melt-quenched amorphous Zn₂₄.₂Si₂₂.₄O₂₂.₄N₃₁ by ML-r2SCAN (remark: a learned potential made the glass) -> static dielectric constant ε_0 10.4
melt-quenched amorphous Si₂₆.₈B₇.₁Al₁.₈O₅₉.₂N₅.₁ by ML-r2SCAN (remark: a learned potential made the glass) -> static dielectric constant ε_0 4.01
amorphous Si27Al27Hf25Ta21 oxide by ML-r2SCAN (remark: a learned potential made the glass) -> static dielectric constant ε_0 10.2
melt-quenched amorphous Al-Ta-Si-O (cation ratio Al:Ta:Si = 49:46:5) by ML-r2SCAN (remark: a learned potential made the glass) -> static dielectric constant ε_0 11.7
melt-quenched amorphous Si₁₈.₅Zr₁₀.₁B₇.₆O₅₄.₂N₉.₆ by ML-r2SCAN (remark: a learned potential made the glass) -> static dielectric constant ε_0 7.9
amorphous Lu48Ti32Hf20 oxide by ML-r2SCAN (remark: a learned potential made the glass) -> static dielectric constant ε_0 19.3
amorphous Ti63Nb29Zr8 oxide by ML-r2SCAN (remark: a learned potential made the glass) -> static dielectric constant ε_0 29.0
amorphous Sn75Ga14Si6In5 oxide by ML-r2SCAN (remark: a learned potential made the glass) -> static dielectric constant ε_0 13.8